{"formula": "In0.875Ga0.125As/In0.375Ga0.625As0.0625P0.9375 on GaAs(001)", "xc": "ML-HSE06 with spin–orbit coupling", "remark": "this method failed a lab check", "hole barrier from the first layer into the second [eV]": 0.70}
{"formula": "AgMg2InSe4", "sg": "Cm", "case": "sulfur at the selenium position (S_Se)", "xc": "an ML model of the study of a defect (r2SCAN+rVV10, against HSE06's band edges)", "remark": "further charges may be stable", "defect's formation energy in mid-gap, under the growth that favours it [eV]": 0.12}
{"formula": "Co2MnN3", "sg": "Imm2", "case": "(010) surface", "xc": "ML-RPBE", "adsorption energy of H by RPBE [eV]": -0.43}
{"formula": "MgSb2O6", "sg": "Fddd", "xc": "ML-r2SCAN", "remark": "without LO-TO splitting", "top optical phonon [cm-1]": 786}
{"formula": "Tl2Te3", "sg": "P63mc", "xc": "ML-optB86b-vdW", "energy of formation [eV/atom]": -0.10}
{"formula": "orthorhombic BaAu2P4(001)/hexagonal lead iodide (0001) [4H polytype] interface", "xc": "ML-r2SCAN+rVV10 with HSE06 band edges", "valence offset (film less substrate) [eV]": 1.61}
{"formula": "Fm-3m HoN(100) on P63/mmc Al5C3N(0001)", "xc": "ML-r2SCAN+rVV10", "remark": "this method failed a lab check", "work of separation [J/m²]": 1.11}
{"formula": "MgBe3GeN4", "sg": "P3m1", "xc": "ML-r2SCAN", "energy of formation [eV/atom]": -0.88}
{"formula": "amorphous As81Ti13La6 oxide", "xc": "ML-HSE06", "remark": "a learned potential made the glass", "predicted gap with tail states [eV]": 4.37}
{"formula": "NaSrCaAu2", "sg": "Fm-3m", "xc": "ML-r2SCAN", "shear modulus [GPa]": 13.6}
{"formula": "NiCu2Zn", "sg": "P4/mmm", "xc": "ML-r2SCAN", "remark": "without LO-TO splitting", "top optical phonon [cm-1]": 266}
{"formula": "Rb2BaSnTe4", "sg": "P21212", "xc": "ML-r2SCAN+rVV10", "hole mass [m_e]": 1.01}
{"formula": "KNi2CoO4", "sg": "Cmmm", "xc": "ML-r2SCAN", "mean linear thermal expansion at 300 K [ppm/K]": 10.3}
{"formula": "scandium trialuminide (111) coating on barium tungstate (101)", "xc": "ML-r2SCAN+rVV10 with HSE06 band edges", "electron barrier [eV]": 1.73}
{"formula": "TeO2", "sg": "Pbca", "case": "arsenic at the oxygen position (As_O), under the most favorable growth conditions for the defect", "xc": "ML-r2SCAN+rVV10 with HSE06 band edges", "remark": "further charges may be stable", "formation energy with Fermi level in mid gap [eV]": 3.42}
{"formula": "Bi2O3-ZnO glass (38.7 mol% ZnO, balance Bi2O3)", "xc": "ML-r2SCAN+rVV10", "remark": "a learned potential made the glass", "density [g/cm³]": 7.97}
{"formula": "MnCoAg3Pd3Ru", "sg": "Cm", "xc": "ML-r2SCAN", "predicted band gap [eV]": 0.00}
{"formula": "copper containing dissolved strontium at 850 kelvin", "xc": "ML-r2SCAN", "free energy of segregation to grain boundaries [eV]": -1.93}
{"formula": "CsHfMn2GeBr11", "sg": "C2/m", "xc": "ML-r2SCAN+U+rVV10", "energy of formation [eV/atom]": -1.33}
{"formula": "AlHg2(100) surface", "sg": "P4/mmm", "xc": "ML-r2SCAN", "work function [eV]": 4.16}
{"formula": "interface between AlW and hafnium oxide, with 4.5 interfacial O atoms per nm²", "xc": "ML-r2SCAN", "remark": "a learned potential made the glass; this method failed a lab check", "effective work function [eV]": 3.83}
{"formula": "nickel germanide/AlGaN2(0001) interface", "xc": "ML-r2SCAN", "interface energy [J/m²]": 1.70}
{"formula": "Pd", "case": "isolated Hf solute atom", "xc": "ML-r2SCAN", "heat of solution from its element [eV]": -3.78}
{"formula": "ZrNpCN4", "sg": "P4/mnc", "xc": "ML-r2SCAN", "mean lattice thermal conductivity with one isotope of each element at 300 K by the Boltzmann equation in r2SCAN [W/(m K)]": 4.6}